# ML estimates for materials that may not exist

With ML-r²SCAN+rVV10 with HSE06 band edges, we obtain for a Sr monovacancy (V_{Sr}) in tetragonal beryllium strontium tin arsenide (BeSrSn₂As₄) (I4̄) (optimal growth conditions for forming the defect) (remark: further charges may be stable) a defect formation energy with EF halfway between the VBM and CBM of 0.9 eV.

With ML-r²SCAN with HSE06 band edges, we obtain for Ta vacancy in FeTaO4 (P63/mmc) (in the growth that favours it most) (remark: further charges may be stable) a defect formation energy with EF halfway between the VBM and CBM of 6.0 eV.

Calculations on interstitial Se in WSeO (P1) (in the growth that favours it most) with ML-r²SCAN+rVV10 with HSE06 band edges (remark: further charges may be stable) yield a defect formation energy with EF halfway between the VBM and CBM of 3.6 eV.

With ML-r²SCAN with HSE06 band edges, we obtain for a Ca monovacancy (V_{Ca}) in monoclinic BaCaO₆SrW (P2₁/c) (optimal growth conditions for forming the defect) (remark: further charges may be stable) a defect formation energy with EF halfway between the VBM and CBM of 1.1 eV.

Calculations on Se-site F (F_{Se}) in monoclinic AlCuSeTe (Cc) (optimal growth conditions for forming the defect) with ML-r²SCAN+rVV10 with HSE06 band edges (remark: further charges may be stable) yield a defect formation energy with EF halfway between the VBM and CBM of 2.5 eV.

Calculations on Te-site N (N_{Te}) in B3 beryllium telluride with an ML model of the study of a defect (r²SCAN, against HSE06's band edges) (remark: further charges may be stable) yield a defect formation energy at mid-gap under the most favorable growth conditions of 2.0 eV.

Calculations on O-site F (F_{O}) in monoclinic OS₃Si₂ (C2) with an ML model of the study of a defect (r²SCAN, against HSE06's band edges) (remark: further charges may be stable) yield a defect formation energy at mid-gap under the most favorable growth conditions of 1.3 eV.

With ML-r²SCAN with HSE06 band edges, we obtain for Te on Sb's site in Y3Au3Sb4 (I-43d) (in the growth that favours it most) (remark: further charges may be stable) a defect formation energy with EF halfway between the VBM and CBM of 0.6 eV.

With an ML model of the study of a defect (r²SCAN+rVV10, against HSE06's band edges, with one trapped carrier's self-interaction removed), we obtain for P-site Si (Si_{P}) in monoclinic Al₄AsIn₂P₅ (Cm) (remark: further charges may be stable) a defect formation energy at mid-gap under the most favorable growth conditions of 1.1 eV.

With ML-r²SCAN with HSE06 band edges, we obtain for O vacancy in AlNb8B7O32 (I-42m) (in the growth that favours it most) (remark: further charges may be stable) a defect formation energy with EF halfway between the VBM and CBM of -0.4 eV.

Calculations on a Si antisite on the N site (Si_{N}) in monoclinic BaN₂Si (P2₁/c) (optimal growth conditions for forming the defect) with ML-r²SCAN with HSE06 band edges (remark: further charges may be stable) yield a defect formation energy with EF halfway between the VBM and CBM of 4.3 eV.

Calculations on an Ag antisite on the Tl site (Ag_{Tl}) in monoclinic thallium indium silver sulfide (Tl₃InAg₈S₈) (P2₁) (optimal growth conditions for forming the defect) with ML-r²SCAN+rVV10 with HSE06 band edges (remark: further charges may be stable) yield a defect formation energy with EF halfway between the VBM and CBM of 0.3 eV.

Calculations on the Cl interstitial (Clᵢ) in rhombohedral AsInSeZn (R3m) with an ML model of the study of a defect (r²SCAN+rVV10, against HSE06's band edges) (remark: further charges may be stable) yield a defect formation energy at mid-gap under the most favorable growth conditions of 2.3 eV.

Calculations on Cd-site Pr (Pr_{Cd}) in cubic ordered Hg₀.₂₅Cd₀.₇₅Te (P4̄3m) (optimal growth conditions for forming the defect) with ML-r²SCAN+rVV10 with HSE06 band edges (remark: further charges may be stable) yield a defect formation energy with EF halfway between the VBM and CBM of 1.2 eV.

Calculations on a C antisite on the Mg site (C_{Mg}) in orthorhombic CMg₂O₄ (Imma) (optimal growth conditions for forming the defect) with ML-r²SCAN with HSE06 band edges (remark: further charges may be stable) yield a defect formation energy with EF halfway between the VBM and CBM of 4.0 eV.

With ML-r²SCAN+rVV10 with HSE06 band edges, we obtain for N on S's site in Hf3ZrS8 (R-3m) (in the growth that favours it most) (remark: further charges may be stable) a defect formation energy with EF halfway between the VBM and CBM of 1.2 eV.